Rough figures, taken from calculations and perturbed at random

With approximate HSE06, we obtain for Cl on O's site in monoclinic ZrO2 (space group P21/c) (remark: the host may rearrange around Cl_O(+3)) a transition level (+/3+) above E_v of 0.67 eV.